Q: What does ML-r²SCAN give for the (101) face of tetragonal Ag-Zn compound Ag4Zn5 (I4/mmm)?
A: The surface energy per unit area is 1.03 J m⁻².

Task: estimate the ML-r2SCAN+rVV10 result for triclinic C3H7As5O6 (P-1).
Answer: hole effective mass 3.8 m₀

Q: What does ML-r²SCAN give for trigonal La2WN3 (lanthanum tungsten nitride) (P3m1)?
A: The estimated band gap is 0.00 eV.

Q: What does ML-r2SCAN+rVV10 with HSE06 band edges give for an iridium(001) coating on barium tungstate (001) (scheelite structure)?
A: The n-type Schottky barrier height is 2.52 eV.

Q: What does ML-r2SCAN with HSE06 band edges give for Si vacancy in Si3Ge3H4N4O8 (P-1) (in the growth that favours it most) (remark: further charges may be stable)?
A: The defect formation energy with E_F halfway between the VBM and CBM is 7.61 eV.

Q: What does ML-HSE06 give for RbKCuVTe4 (P2/c)?
A: The estimated band gap is 1.14 eV.

Q: What does ML-r²SCAN give for orthorhombic Pu-Sc-Zn-Ni compound Pu3Sc11Zn9Ni16 (Cmmm)?
A: The ΔH_f is -0.42 eV atom⁻¹.

Task: estimate the ML-r²SCAN result for F-doped Ag at 750 K.
Answer: Gibbs free energy of grain boundary segregation -0.59 eV

Task: estimate the ML-r²SCAN result for TbSbO3 (R3c).
Answer: average lattice thermal conductivity κ_L at 300 K without isotope scattering (Boltzmann transport equation, r2SCAN) 4.4 W/(m K)

Task: estimate the ML-r²SCAN result for a-HfO2 with an AlTa overlayer, with 7 O/nm² at the interface (remark: a learned potential made the glass).
Answer: work of separation with slabs frozen at the interface geometry 2.91 J m⁻²

Q: What does ML-HSE06 give for monoclinic FrAlIn6I8Cl4 (P21)?
A: The estimated band gap is 2.83 eV.

Task: estimate the ML-r²SCAN result for CaCu3Rh2As2O12 (Pn-3).
Answer: hole effective mass 4.5 m₀